Read every value below as a machine-learned estimate of what the stated method would give, not as a calculation or measurement. Some random noise has been added.

The table lists the surrogate HSE06 Eb for neutral defects (energy cost of separating the pair) for B on Si's site next to Ca on Si's site in zinc-blende SiGe (F-43m, an ordered alloy) as 0.5 eV.
Q: What is the surrogate HSE06 binding energy (neutral defects, energy released on pairing) for a Br_Ge-Be_Ge pair in zinc-blende GeSi (F-43m, #216, ordered alloy)? A: 1.8 eV.
In the surrogate r2SCAN description of tellurium at a site normally held by Si at the buried interface of Hf5Ge3-covered Si(110) (remark: an idealized interface), the bulk-to-interface transfer energy (dopant energy at the best interface site minus that in the semiconductor) is about -2.07 eV.
Going by surrogate HSE06, the neutral-state binding energy for sodium at a site normally held by Mo next to a single S vacancy in single-layer MoS2 should be about 3.1 eV.
If you need the E_bind (neutral pair from neutral constituents, isolated defects minus complex) for N on Ge's site next to interstitial Cu in diamond-cubic Ge (Fd-3m), surrogate HSE06 gives 1.6 eV.
The surrogate r2SCAN value of the interfacial segregation energy for bismuth on a host lattice site at the boundary between Si(111) and a film of Os (remark: an idealized interface) is about -0.7 eV.
In surrogate HSE06, the Eb for neutral pair from neutral constituents (positive means attraction) associated with a pair made of an Ag-for-In substitution and a vanadium-for-In substitution in GaInO₄Zn (P2/m, No. 10, an ordered alloy) is 3.36 eV.
The predicted association energy (energy cost of separating the pair) for neutral pair from neutral constituents for a complex of an interstitial copper atom and an interstitial sodium atom in h-boron nitride (P63/mmc), using surrogate HSE06, is about 1.5 eV.
In the surrogate HSE06 description of the (Moᵢ–v_O) defect complex in cubic In₂O₃, the E_bind (isolated defects minus complex) for neutral defects is 0.90 eV.
For a substitutional tellurium atom at an interface site in the VSi2 (CrSi2 type)/Ge(100) stack (remark: an idealized interface), we find the surrogate r2SCAN energy of segregation (dopant at the optimal interface site minus dopant in the semiconductor) to be about -2.2 eV.
In the surrogate r2SCAN description of the Au(111)/O-terminated PtCoO2(0001) junction incorporating 4.2 hydrogen atoms per square nanometre (remark: not checked against measurements), the relaxed work of separation is 0.3 J/m².
Surrogate r2SCAN minimum segregation energy (interface minus semiconductor interior, at the most favourable site) for an interstitial manganese atom at the boundary between Si(111) and a film of Zr2Si (relaxed from COD 2310931) (remark: an idealized interface): about -1.82 eV.
Method: surrogate r2SCAN; property: relaxed separation work (lower of the values for leaving the impurity on the film or on the substrate); structure: Al3Sc(111) deposited over 6.7e14 atoms/cm² of nitrogen on MgF2(110) (remark: not checked against measurements); value: about 0.9 J/m².
For a palladium-for-titanium substitution adjacent to the gold interstitial (Pd_Ti–Au_i) in anatase (titanium dioxide), surrogate HSE06 gives the binding energy of the complex (neutral defects, > 0 is attractive) as 1.38 eV.
For the interface segregation energy (lowest-energy interface site minus semiconductor bulk site) of a single germanium atom replacing Si at the boundary between Si(111) and a film of Ru (remark: an idealized interface), surrogate r2SCAN yields -0.46 eV.
Entry for the S_Te–Sn_Zn center in zinc telluride: surrogate HSE06 binding energy (positive if they attract) (between neutral defects) = about 0.69 eV.
Estimated association energy (energy released on pairing) for neutral defects for a nearest-neighbor Na_Si–V_Si pair in diamond cubic elemental silicon (surrogate HSE06): 3.05 eV.
